Estimates, from a fitted model

For each compound: ML-estimated lowest direct gap [eV]; ML-estimated highest zone-centre phonon frequency [cm^-1]; ML-estimated formation enthalpy [eV per atom]; ML-estimated bulk modulus [GPa]; ML-estimated static dielectric constant ε(0)
Ca7TiW4N14 2.53, 982, -1.09, 110, 20.5
In6Te10Rh (space group P3221) 0.98, 214, -0.39, 27, 16.2
InAg2I5 2.14, 159, -0.49, 13, 7.0
Cs2GeS3 3.59, 444, -1.18, 16, 7.2
In3O18Si3Bi2I9 3.05, 982, -1.49, 39, 10.8
Pb2Ru2O7 0.17, 660, -1.16, 140, 48.0
AgCa2SrK2P3 1.76, 308, -0.88, 37, 14.1
Sn0.76In0.24S 1.48, 290, -0.54, 36, 30.8
RhTiSb 2.27, 234, -0.88, 140, 25.1
ZnBiW2O8 3.59, 915, -1.95, 110, 30.5
PbIn6Se10 1.82, 225, -0.61, 34, 20.7
Sr0.96Eu0.04Cl2O8 7.21, 1187, -0.78, 38, 7.8
LaRbTe2O8 4.28, 802, -1.93, 72, 11.9
YCoTe3 0.33, 218, -0.84, 50, 19.1
Ca2SrTeO6 5.61, 730, -2.70, 120, 13.0
GeS0.53Se0.47 1.39, 298, -0.33, 39, 20.1